Rough figures, taken from calculations and perturbed at random.

Applied to the ZnWO4(110)/InBO3(10-14) heterojunction, approximate r2SCAN+rVV10 with HSE06 band edges gives the VBM of ZnWO4 relative to InBO3 as 0.85 eV.
At the approximate DFT-r2SCAN level, the barrier to migration in the [0 0 1] direction for K migration by the interstitial mechanism in GeO2 (P3121, α-quartz, charge +1) is 0.12 eV.
For Ga on Al's site next to a vacancy of N in wurtzite AlN (P63mc), the approximate DFT-HSE06 E_bind (energy released on pairing) for neutral defects is about 0.81 eV.
For the KPrO2(0001)/CaSO4(100) heterojunction (remark: 4f levels left out), we find the approximate r2SCAN+rVV10 with HSE06 band edges VBM of KPrO2 relative to CaSO4 to be about 6.72 eV.
The entry for a substitutional Sb impurity (Ge or Si site) at the Si0.5Ge0.5-on-Si(001) interface (sheet concentration of 1.69×10¹⁴ atoms/cm²) (remark: the alloy is an ordered stand-in) records the approximate DFT-HSE06 ΔE for impurity transfer (bulk Si → bulk Si0.5Ge0.5) as -0.03 eV.
For B vacancy in BN (F-43m) (remark: v_B(-3) may not be converged), the approximate DFT-HSE06 (-2/-3) CTL above the VBM is 3.39 eV.
Within approximate r2SCAN (VASP, unrelaxed, k points: 4), the change in electron Schottky barrier height for Si-site Se at the junction of amorphous Ti0.50Si0.50 with Si (sample no. 11, layer 1, site no. 3, local environment: 6 Ti, 2 Si) comes to -0.11 eV.
Entry for H in an interstitial position complexed with an In atom occupying a Zn lattice site in O1 Zn1: approximate DFT-HSE06 E_bind (energy released on pairing) for neutral defects = about -0.5 eV.
This section concerns a Pb3Sc/a-Al2O3 stack (remark: a learned potential made the glass), whose rigid work of separation in approximate DFT-r2SCAN is 1.0 J m⁻².
Checked the approximate DFT-HSE06 barrier to migration in the [0 0 1] direction for vanadium migration by the interstitial mechanism in Al2O3 (R-3c, corundum, charge +2, unpaired electrons: 3) and got about 2.8 eV.
Using approximate DFT-HSE06, we find that the interface segregation energy E_seg with respect to bulk Si for Be in place of Ge or Si at the interface of Si0.5Ge0.5 on Si(001) (1.69×10¹⁴ per cm²) (remark: the alloy is an ordered stand-in) is -0.6 eV.
With the approximate DFT-HSE06 functional, the (-3/-4) CTL below the CBM for a vacancy of Ge next to a vacancy of Ge in diamond-cubic Ge (Fd-3m) works out to about 0.0 eV.
The approximate DFT-HSE06 data give the metastable (+3/+2) CTL above the VBM for a S atom occupying an O lattice site complexed with a Nb atom occupying a Hf lattice site in monoclinic HfO2 (P21/c) (remark: a level of Nb_Hf–S_O may be missing) as about 1.57 eV.
Estimated metastable (-1/-2) CTL above the VBM for a Si atom occupying an Al lattice site complexed with a Ga atom occupying an Al lattice site in alpha-Al2O3 (approximate DFT-r2SCAN): about 6.94 eV.
Question: For Pd alloyed with Mo (T = 500 K), what is the grain boundary segregation free energy in approximate DFT-r2SCAN? Answer: about -0.36 eV.
With the approximate r2SCAN+rVV10 with HSE06 band edges functional, the CBM of PtS2 relative to WSeTe for PtS2/WSeTe bilayer works out to about -1.1 eV.
Note on C on O's site next to a vacancy of O in α-Al2O3 (R-3c) (remark: the host may rearrange around C_O–v_O(-2)): (-1/-2) CTL above the VBM with approximate DFT-HSE06 is 4.97 eV.
